Estimated by a model fitted to DFT

ML-estimated HSE06 predicts that Li in place of one Zn atom next to interstitial C in wurtzite ZnO (remark: shallow levels aren't counted) has a 0/-1 level relative to the VBM of 2.49 eV.

ML-HSE06 predicts that interstitial Cu next to interstitial H in monoclinic HfO2 (P21/c) (remark: shallow levels aren't counted) has a (+2/0) level measured from the valence band maximum of 3.64 eV.

ML-predicted HSE06 predicts that Br at an O site paired with Ca on the Al site in α-Al2O3 (remark: shallow levels aren't counted) has a +3/+2 thermodynamic level (from VBM) of 0.31 eV.

ML-predicted HSE06 gives a single Mn interstitial immediately neighbouring S on the C sublattice in 4H-SiC (P63mc) (remark: shallow levels aren't counted) a (+3/+2) level measured from the valence band maximum of 1 eV.

ML-estimated HSE06 predicts that a complex of Sn replacing a Ga atom and Sr substituting for Ga in hexagonal GaN (remark: shallow levels aren't counted) has a (+1/0) level measured from the valence band maximum of 0.36 eV.

surrogate HSE06 gives B on the Ga sublattice in the first coordination shell of substitutional Nb on the In site in In0.5Ga0.5As, with In and Ga in alternate (001) planes (the real alloy is mostly random) (remark: shallow levels aren't counted) a transition level above valence band (+2/0) of 0.29 eV.

estimated HSE06 gives a complex of a single Fe atom replacing Zr and a vacant O site at nearest-neighbour separation in monoclinic ZrO2 (remark: shallow levels aren't counted) a +1/0 level, VBM-referenced of 2.61 eV.

ML-HSE06 predicts that a complex of a Ca atom occupying a Mg site and a V_O vacancy in rock-salt MgO (remark: shallow levels aren't counted) has a +1/0 thermodynamic level (from VBM) of 3.8 eV.

ML-predicted HSE06 predicts that Na at a site normally held by In next to the K_i defect in InGaZnO4 (P2/m) (an ordered alloy) (remark: shallow levels aren't counted) has a transition level above valence band (0/-1) of 0.56 eV.

surrogate HSE06 predicts that interstitial Cu next to interstitial Si in diamond cubic Si (Fd-3m) (remark: shallow levels aren't counted) has a transition level for 0/-1 relative to the VBM of 0.95 eV.

ML-predicted HSE06 gives a missing Si atom beside Se replacing an O atom in α-quartz SiO2 (remark: shallow levels aren't counted) a location of ε(-2/-4) above the valence band edge of 6.92 eV.

ML-HSE06 gives a nearest-neighbor pair of the O vacancy and a Ti atom occupying a Ge site in alpha-quartz GeO2 (P3121) (remark: shallow levels aren't counted) a thermodynamic +2/0 level above the valence band of 2.98 eV.

surrogate HSE06 predicts that the Ni_Ti-N_i pair in anatase TiO2 (remark: shallow levels aren't counted) has a transition level above valence band (0/-1) of 2.5 eV.

estimated HSE06 predicts that a nearest-neighbor pair of a Ti_Ga substitution and a Fe atom occupying a Ga site in β-Ga2O3 (C2/m) (remark: shallow levels aren't counted) has a 0/-1 level, VBM-referenced of 4.04 eV.

ML-predicted HSE06 predicts that the first-neighbour pair formed by As at a site normally held by N and Li substituting for Al in wurtzite AlN (remark: shallow levels aren't counted) has a transition level above valence band (+3/+2) of 0.94 eV.

ML-predicted HSE06 predicts that C on N's site next to interstitial Cu in orthorhombic Si2N2O (remark: shallow levels aren't counted) has a thermodynamic +2/+1 level above the valence band of 0.38 eV.